Estimates for ideal, clean interfaces

crystal	method	work of separation (WoS) [J/m²]
orthorhombic LaRh(010) deposited on cubic YB6(110)	ML-predicted r2SCAN+rVV10	3.06
hexagonal BN(0001) deposited on hexagonal Li3P(10-10)	ML-predicted r2SCAN+rVV10	0.22
R32 Ni3Se2(10-11) on Pm-3m ScAl3(111)	ML-predicted r2SCAN+rVV10	1.86
tetragonal CuGaSe2(110) deposited on tetragonal InGaP2(100) [zincblende (110)]	ML-predicted r2SCAN+rVV10	1.45